Estimates for ideal, clean interfaces

{"compound": "cobalt distannide (110) (I4/mcm) deposited on dicalcium silicide (001) (Pnma)", "method": "surrogate r²SCAN+rVV10", "remark": "this method failed a lab check: work of separation", "work of separation [J m-2]": 1.51}
{"compound": "P3121 IrGe4(0001) on Im-3m Mo(110)", "method": "surrogate r²SCAN+rVV10", "work of separation [J m-2]": 3.84}
{"compound": "NdGa2(0001) (P6/mmm) deposited on niobium disilicide (0001) (P6222)", "method": "surrogate r²SCAN+rVV10", "work of separation [J m-2]": 3.02}
{"compound": "Ru5Si3(010) (Pbam) deposited on neodymium aluminate (01-12) (R-3c)", "method": "surrogate r²SCAN+rVV10", "remark": "this method failed a lab check: work of separation", "work of separation [J m-2]": 1.62}